# Output of a DFT surrogate for real and hypothetical materials (not calculations)

NaCaScAgF7 (P42nm) was studied in ML-DFT (r2SCAN), where its hole mass equals 11.1 m_e.
Li2Ta4O11 (R-3c) was studied in ML-DFT (LDA), where its energy of formation equals -3.00 eV/atom.
Within ML-DFT (r2SCAN), the dilute limit of Al doping in face-centered cubic palladium is found to have a heat of solution from its element of -2.68 eV.
monoclinic Ag2Ca2Si (C2/c) was studied in ML-DFT (r2SCAN), where its plasma frequency equals 2.07 eV.
amorphous 31.7Al2O3-27La2O3-41.3SiO2 (mol%) was studied in ML-hybrid DFT (HSE06) (remark: a learned potential made the glass), where its predicted gap with tail states equals 5.52 eV.
Within ML-hybrid DFT (HSE06), orthorhombic InSr2N (Cmcm) is found to have a predicted band gap of 0.00 eV.
Within ML-DFT (r2SCAN), monoclinic Ga4Ca3Sr2 (P21/c) is found to have a plasma frequency of 1.85 eV.
orthorhombic Fe2SrO4 (Cmc21) (300 K) was studied in ML-r2SCAN+U, where its isotopically pure lattice thermal conductivity equals 2.88 W/(m K).
Within ML-r2SCAN+D4, hexagonal Ca3Sr2Sb3 (P63/mcm) is found to have a predicted band gap of 0.00 eV.
Within ML-r2SCAN+rVV10 with HSE06 band edges, the Sr(111)/rhombohedral trifluoride-type AlF3(11−20) interface is found to have an electron barrier of 1.92 eV.
An antimony-for-sulfur substitution (Sb_S) in trigonal Pd3Te2S8 (P-3m1) was studied in ML-r2SCAN+rVV10 with HSE06 band edges (remark: further charges may be stable), where its transition level above valence band (0/-1) equals 0.76 eV.
hexagonal CuU2Ge3 (P6/mmm) was studied in ML-DFT (r2SCAN), where its energy of formation equals -0.41 eV/atom.
The (111) surface of SrHg2Cd9 (I41/amd) was studied in ML-DFT (r2SCAN), where its surface energy equals 0.62 J/m2.
Within ML-r2SCAN+rVV10, the orthorhombic Zn3Cs2SiP4(011) surface (C222) is found to have a surface energy of 0.48 J/m2.
Si2Ta2S9 deposited on Si was studied in ML-r2SCAN with hybrid band edges (remark: a learned potential made the glass; this method failed a lab check), where its electron barrier equals 1.10 eV.
monoclinic GaCuAgF6 (C2/c) was studied in ML-hybrid DFT (HSE06), where its electronic permittivity equals 2.31.
Within ML-DFT (r2SCAN), CsSc2Ti3N6 (P-3m1) is found to have an energy of formation of -1.69 eV/atom.
Within ML-r2SCAN+rVV10, LuMg(110) [Pm-3m]/SrTiN2(001) [P4/nmm] (remark: this method failed a lab check) is found to have a work of separation of 1.35 J/m².
Within ML-r2SCAN+rVV10, Bi4AlS2 (Cmcm) is found to have a plasma frequency of 2.95 eV.
In on Bi's site in Bi2Se3 (Pnma) (in the growth that favours it most) was studied in ML-r2SCAN+rVV10 with HSE06 band edges (remark: further charges may be stable), where its formation energy with Fermi level in mid gap equals 0.45 eV.
Within ML-DFT-PBEsol, the orthorhombic Sn5Mg10Nb8SbH2(001) surface (Pmmm) is found to have a work function of 3.82 eV.
Within ML-DFT (r2SCAN), amorphous Si92Y8 oxynitride with 12% N (remark: a learned potential made the glass) is found to have a formation energy of -2.70 eV/atom.
the W(110)/ZrO2(−111) (baddeleyite type) interface was studied in ML-r2SCAN+rVV10 with HSE06 band edges, where its electron barrier equals 1.48 eV.
Within ML-hybrid DFT (HSE06), the triclinic NiAl3SrP8O27(010) surface (P1) (from the bulk band edges) is found to have an ionization energy of 9.60 eV.
monoclinic C6H6Br2O3 (C2/c) was studied in ML-r2SCAN+rVV10, where its hole mass equals 5.2 m_e.
Bi2In4S9(001) [P21/m] on SrO(100) [Fm-3m] was studied in ML-r2SCAN+rVV10 with HSE06 band edges, where its valence offset (film less substrate) equals 0.63 eV.
YPdSc (Pnma) was studied in ML-DFT (r2SCAN), where its bulk modulus equals 79 GPa.
Within ML-DFT (r2SCAN), monoclinic Rb2Cu5(OH)4Br8·2H2O (Pc) is found to have a hole mass of 4.1 m_e.
Within ML-DFT (r2SCAN), a neutral missing vanadium atom (Va_V) in cubic V3HfN4 (Pm-3m) (at the V-rich extreme) is found to have a defect formation energy of 1.62 eV.
Within ML-DFT (r2SCAN), InGeSbO6 (P321) (remark: without LO-TO splitting) is found to have a top optical phonon of 767 cm-1.
the triclinic TaIrRuSe6(111) surface (P-1) was studied in ML-DFT (r2SCAN), where its surface energy equals 0.34 J/m2.
Within ML-hybrid DFT (HSE06), Y11Hf3Ta3N22 (P1) is found to have a predicted band gap of 1.38 eV.